Surrogate-model predictions

According to ML-HSE06, C replacing a Zn atom paired with P at a Te site in sphalerite ZnTe has a binding energy of the pair in charge state -1 of 0.36 eV.